Estimates from a network trained on simulations for materials that may not exist (not first-principles results):

Fe6AlIn [C2/m] was studied in ML-r2SCAN, where its spin polarization at E$_{F}$ equals -35 %.